PbSnO3/AgTa0.25Sb0.75O3 on BiAl0.75Sc0.25O3(001)
functional: an ML model of a dielectric-dependent hybrid with spin–orbit coupling
remark: this method failed a lab check
ΔE_v (first layer relative to the second layer): 0.1 eV

La0.5Y0.5Al0.25In0.75O3/sodium antimonate, coherently strained to (001)-oriented CaTiO3
functional: an ML model of a dielectric-dependent hybrid with spin–orbit coupling
remark: this method failed a lab check
ΔE_v (first layer relative to the second layer): 1.2 eV

KTa0.25Nb0.75O3/SrHfO3 on K0.5Na0.5TaO3(001)
functional: an ML model of a dielectric-dependent hybrid with spin–orbit coupling
remark: this method failed a lab check
ΔE_v (first layer relative to the second layer): 0.3 eV

Sr0.5Pb0.5Hf0.25Ge0.75O3/YAl0.75In0.25O3, coherently strained to (001)-oriented Sr0.5Pb0.5Hf0.25Ge0.75O3
functional: an ML model of a dielectric-dependent hybrid with spin–orbit coupling
remark: this method failed a lab check
ΔE_v (first layer relative to the second layer): 0.9 eV

β-Al0.5In0.5GaO3/β-In0.25Ga1.75O3, coherently strained to (010)-oriented β-In0.5Ga1.5O3
functional: an ML model of a dielectric-dependent hybrid with spin–orbit coupling
remark: this method failed a lab check
ΔE_v (first layer relative to the second layer): 0.2 eV

β-Al0.5Ga1.5O3/β-Al0.75In0.25GaO3 on β-Al1.25In0.25Ga0.5O3(−201)
functional: an ML model of a dielectric-dependent hybrid with spin–orbit coupling
remark: this method failed a lab check
ΔE_v (first layer relative to the second layer): -0.1 eV

lanthanum gallate/sodium tantalate, coherently strained to (001)-oriented AgNbO3
functional: an ML model of a dielectric-dependent hybrid with spin–orbit coupling
remark: this method failed a lab check
ΔE_v (first layer relative to the second layer): 0.2 eV

potassium niobate/La0.5Y0.5ScO3, coherently strained to (001)-oriented LaAl0.25Sc0.75O3
functional: an ML model of a dielectric-dependent hybrid with spin–orbit coupling
remark: this method failed a lab check
ΔE_v (first layer relative to the second layer): 0.2 eV

β-Al0.5In0.25Ga1.25O3/β-AlIn0.5Ga0.5O3, coherently strained to (001)-oriented β-Y2O3
functional: an ML model of a dielectric-dependent hybrid with spin–orbit coupling
remark: this method failed a lab check
ΔE_v (first layer relative to the second layer): 0.2 eV

Sr0.5Ca0.5HfO3/KTa0.25Sb0.75O3, coherently strained to (001)-oriented AgTaO3
functional: an ML model of a dielectric-dependent hybrid with spin–orbit coupling
remark: this method failed a lab check
ΔE_v (first layer relative to the second layer): 0.3 eV

β-Al1.5Ga0.5O3/β-Al0.5In0.25Ga1.25O3 on β-Al0.75Ga1.25O3(010)
functional: an ML model of a dielectric-dependent hybrid with spin–orbit coupling
remark: this method failed a lab check
ΔE_v (first layer relative to the second layer): -0.3 eV

β-Al0.75In0.25GaO3/β-AlGaO3, coherently strained to (001)-oriented β-Al0.5Ga1.5O3
functional: an ML model of a dielectric-dependent hybrid with spin–orbit coupling
remark: this method failed a lab check
ΔE_v (first layer relative to the second layer): 0.1 eV